| Crystal | Symmetry | System | Functional | Remark | Result |
|---|---|---|---|---|---|
| LiCa$_2$Ga$_4$P$_5$ | I-42m | - | ML-r²SCAN | - | estimated direct-gap volume deformation potential a$_V$ 0.54 eV |
| YBi$_3$O$_6$ | R3c | - | ML-r²SCAN | - | in-plane (ab) hole effective mass 2.67 m_e |
| TlBiF$_6$ | R-3m | - | ML-r²SCAN | - | effective electron mass in the c direction 0.93 m_e |
| Ra$_2$SrOsO$_6$ | Fm-3m | - | ML-r²SCAN | - | bulk resistivity × electron mean free path 49.2 ×10⁻¹⁶ Ω m² |
| La$_2$SeS$_2$ | Immm | selenium-on-sulfur antisite defect (Se$_\text{S}$), growth conditions giving the lowest defect formation energy | ML-r2SCAN with HSE06 band edges | further charges may be stable | formation energy at the VBM for charge state +2 -0.08 eV |
| CaHf(BTe$_3$)$_2$ | R-3 | - | ML-r²SCAN | - | F$_{vib}$ including zero-point energy at 200 K 3.1 meV atom⁻¹ |
| ordered Sn$_{0.5}$Si$_{0.5}$Ag$_2$ | F-43m | - | ML-r²SCAN | - | theoretical density 8.38 g cm⁻³ |
| MgCuFeIn | F-43m | - | ML-r²SCAN | - | volume 15.7 Å³ per atom |
| Zr2RhCoAg2Al2 | P-4m2 | - | ML-r²SCAN | - | v$_m$ 2.72 km/s |
| ZnBeIn$_2$Te$_4$ | P2$_1$ | at 300 kelvin | ML-r2SCAN+rVV10 | - | ω at 50% κ$_{ph}$ accumulation 27.6 cm⁻¹ |
| Tl$_2$(Al$_2$H$_2$O$_4$)(Al$_2$O$_4$) | P2$_1$/c | - | ML-r2SCAN+rVV10 | - | energy offset of the second conduction band from the first 0.18 eV |
| cubic BAs(110)/hexagonal CdS(11-20) stack | - | - | ML-r2SCAN+rVV10 | - | interface dipole potential step ΔV 0.36 eV |
| Lu$_3$BO$_6$ | R-3 | - | ML-DD-r2SCANH with spin-orbit coupling | - | DD-r2SCANH minimum direct gap minus fundamental gap 0.078 eV |
| NiSc$_4$O$_8$ | Cmmm | - | ML-r2SCAN+U+rVV10 | - | maximum on-site magnetic moment 1.14 Bohr magnetons |
| C11H13N5 | C2/c | Si on C's site, in the growth that favours it most | ML-r2SCAN with HSE06 band edges | further charges may be stable | formation energy at the VBM for charge state +1 1.46 eV |
| Pt3Cu2Au3 | Immm | - | ML-r²SCAN | - | C$_{11}$ 246 GPa |